Estimated by a model fitted to DFT

- c-Si, nearest-neighbor C_i–Cl_i pair: ML-predicted HSE06 binding energy (positive if they attract) (C_i(0) + Cl_i(+1) → C_i–Cl_i(+1)) 1.6 eV